Learned estimates of DFT results for known or invented materials (not calculations).

[ML-r²SCAN+rVV10 shifted to the HSE06 gap] CaLu₂Se₄ [P1, No. 1]: maximum theoretical PV efficiency for a 0.5-micrometer-thick absorber (direct absorption only) = 4.2 %
[ML-r2SCAN] Pd5SbGe [P4/mmm]: bulk-to-shear modulus ratio = 3.52
[ML-r2SCAN] Ba₂CaMgGa₂F₁₄ [C2/c, No. 15], at a temperature of 300 K: median heat-carrier MFP = 14.1 nm
[ML-r²SCAN shifted to the HSE06 gap] Ba₂SrZn₃Hg₃F₁₈ [C2, No. 5]: V_d = 55.8
[ML-r²SCAN+rVV10] Al (001)/CoSi₂ (111) interface: vertical distance across the interface = 1.88 angstrom
[ML-HSE06] BiGa3O6 [P-1]: predicted direct gap E_g^dir = 4.36 eV
[ML-r²SCAN+rVV10] CuSiS₄ [C2/m, No. 12]: visible transmittance T_vis at a film thickness of 10 nm = 65.3 %
[ML-r2SCAN] Y2ZrNiZn2Al3 [R-3m]: opaque-surface solar absorptance α_sol = 44.6 %
[ML-r2SCAN] Cs₂Mg₂FeH₈ [Pbam, No. 55]: rate of change of the band gap with pressure = 60 meV/GPa
[ML-r2SCAN] Zr₂NiAs [P2₁/m, No. 11]: Im ε_inter at ħω = 2 eV = 14.2
[ML-r2SCAN] Th₆Mg₃Ta₂N₉ [P6̄2m, No. 189]: L* = 72.5
[ML-r²SCAN+rVV10] K3TlBi2S6 [C2/m]: zero-point vibrational energy = 26.5 meV atom⁻¹